A machine-learned model estimated all of the following values to approximate the stated functional; they are not calculations or measurements. Some random noise has been added.

With ML-predicted HSE06, the neutral-pair binding energy for a defect pair in ZrO2 with an interstitial Ta atom next to Zn on the Zr sublattice is about 7.38 eV.
If you need the binding energy (separated minus paired, all defects neutral) for one Bi atom in place of a host O atom and substitutional Ti on the Zr site side by side in ZrO2, ML-predicted HSE06 gives 0.5 eV.
For a vacancy left by a missing O atom and Cl substituting for O side by side in BeO, we find the ML-predicted HSE06 binding energy (neutral pair relative to its separate neutral parts, positive if bound) to be -0.6 eV.
Density functional theory with ML-predicted HSE06 puts the complex binding energy (sum of the two neutral formation energies minus that of the neutral pair) for a single Bi atom replacing Ga and interstitial F side by side in zinc-blende GaAs at 2.4 eV.
We consider a complex of Be on the Cu sublattice and substitutional F on the O site at nearest-neighbour separation in Cu2O (remark: all defects neutral), for which the ML-predicted HSE06 defect-pair binding energy is 1.79 eV.
What does ML-predicted HSE06 give for the association energy (energy released on pairing, with all species neutral) of the first-neighbour pair formed by a single Zn atom replacing Cd and a single Cd vacancy in zinc-blende CdTe? about 0.4 eV.
We report the ML-predicted HSE06 defect-pair binding energy for Ag on the N sublattice adjacent to Mg occupying one N site in Si2N2O (Cmc21) (remark: all defects neutral) as 1.5 eV.
When Se at a site normally held by O adjacent to the Cr_Ge substitutional defect in GeO2 (P42/mnm) is treated with ML-predicted HSE06, the pair binding energy (neutral charge states, negative if unbound) is about 1.5 eV.
